crystal  space group  theory  remark  result
cubic LaS(100)/hexagonal ThNi2(10-10) junction  -  ML-r2SCAN+rVV10  -  contact potential -2.68 eV
Pd28Co3AlY21  I4/mmm  ML-r²SCAN  -  highest plasma frequency 3.27 eV
PbCuIn4SeO7  P4/nmm  ML-r²SCAN  -  formation energy with spin-orbit coupling -1.35 eV/atom
Sr4CuS8  R-3m  ML-r²SCAN  -  magnetisation 0.016 T
MgSr2Se3  Immm  ML-r2SCAN+rVV10 shifted to the HSE06 gap  -  refractive index at long wavelengths 2.27
Sr10V6O24S  P-3  ML-r²SCAN  -  vibrational free energy (1000 K) -265 meV/atom
AuRu4In2ZnBa2  I-4m2  ML-r²SCAN  -  permittivity at 633 nm (ε1) -1.3
rhombohedral Ni3S2(10-11) on top of rhombohedral GeSb2Te4(0001)  -  ML-r2SCAN+rVV10 with HSE06 band edges  this method failed a lab check  hole barrier 0.22 eV